Approximate values from a learned model for possibly hypothetical materials (not first-principles results):

Calculations on Br8 Y3 (P2₁/c) with ML-DFT-r2SCAN yield a Young's modulus of 27.4 GPa.